Estimates, from a fitted model

For each compound: ML-estimated bandgap [eV]; ML-estimated dielectric constant
Sr₂Ni₀.₁₃Zn₀.₈₇TeO₆, 4.1, 15
CO₆Se₂, 4.9, 8
Pd₀.₀₅Be₀.₉₅F₂, 5.0, 3.7
La0.9Ce0.1P3O9, 7.7, 6.9
HfNF [R-3m], 3.4, 18
MgSi, 0.9, 23
Br₃RbSn, 2.2, 22
Ge₀.₀₅Pb₀.₉₅O, 2.4, 26
SiV4S8, 0.47, 13
Mg₀.₆₉Cu₀.₃₁Ti₂O₅, 2.3, 21
Al₅Ba₄KSe₁₂, 3.1, 10
In₀.₃₁Ga₀.₆₉As, 1.0, 14
BaEu₂MgO₅, 3.3, 17
Ge₄OTe₃, 0.68, 41
BaNb₂P₂S₁₁, 1.9, 12
Cs0.9K0.1YTe3O8, 3.5, 18
Ce₄Al₀.₂Ga₀.₈SbS₉ [No. 41], 2.0, 18
I₆NaRb₂Sc [No. 225], 2.8, 7.4
AgBaS₃Tb, 2.5, 14
Ca₃Sb₀.₈₅P₀.₁₅N, 1.3, 23
Pb₁.₇Ca₀.₃SnSbO₆.₅, 3.2, 52
F₂, 6.1, 2.8
TlHo0.85As0.15S2, 1.9, 28
CoNa₂Se₄Sn, 1.4, 11
Ca₅ClGa₃O₉, 4.7, 11
Ba₂Ca₂OSb₂ [No. 194], 1.0, 22
Pd0.95Mn0.05SeS, 0.71, 16
SrRu0.92As0.08F6, 2.5, 8
TlBiS1.84Se0.16O8, 3.8, 24
Na₂.₉₇Li₀.₀₃BN₂, 2.9, 10
Ho4Ga0.2Al0.8AsS9, 2.3, 16
Sn₀.₁₃Ca₀.₈₇Se, 2.7, 15